Rough figures, taken from calculations and perturbed at random

Calculations on a vacancy on the O sublattice paired with interstitial H in rhombohedral lanthanum aluminium oxide with approximate HSE06 hybrid DFT yield a pairing energy (Fermi energy at the valence band edge, energy released on pairing) of -0.31 eV.

With approximate HSE06 hybrid DFT, we obtain for a native C interstitial paired with interstitial O in 4H-carborundum a pairing energy (C_i⁻ + O_i⁰ ⇌ (C_i–O_i)⁻, energy released on pairing) of 2.31 eV.

With approximate HSE06 hybrid DFT, we obtain for a Ba-on-Hf substitution paired with a Sc-on-Hf substitution in monoclinic hafnium(IV) oxide a pairing energy (Ba_Hf²⁻ + Sc_Hf⁻ ⇌ (Ba_Hf–Sc_Hf)³⁻, energy released on pairing) of 0.27 eV.

With approximate HSE06 hybrid DFT, we obtain for a Re-on-W substitution paired with a vacancy on the W sublattice in 2H-tungsten(IV) sulfide (space group P6_3/mmc, No. 194) (remark: the donor level of Re_W is probably too deep) a pairing energy (Re_W⁺ + V_W⁻ ⇌ (Re_W–V_W)⁰, energy released on pairing) of 0.42 eV.

Calculations on an O-on-N substitution paired with interstitial H in hexagonal boron nitride with approximate HSE06 hybrid DFT yield a pairing energy (neutral pair from neutral constituents, energy released on pairing) of 4.55 eV.

Calculations on Mg on Zn's site next to a vacancy of Zn in wurtzite ZnO (space group P63mc) with approximate HSE06 hybrid DFT yield a pairing energy (Mg_Zn⁰ + V_Zn⁰ ⇌ (Mg_Zn–V_Zn)⁰, energy released on pairing) of -0.21 eV.

Calculations on an As substitutional paired with the vacancy in germanium (Ge) with approximate HSE06 hybrid DFT yield a pairing energy (As_Ge⁺ + V_Ge³⁻ ⇌ (As_Ge–V_Ge)²⁻, energy released on pairing) of 1.69 eV.

With approximate HSE06 hybrid DFT, we obtain for a vacancy on the Ga sublattice paired with interstitial H in indium gallium zinc oxide (InGaZnO4) (space group P2/m, No. 10) (compositionally ordered alloy) (remark: v_Ga can rearrange into a lower defect) a pairing energy (V_Ga³⁻ + H_i⁺ ⇌ (V_Ga–H_i)²⁻, energy released on pairing) of 2.51 eV.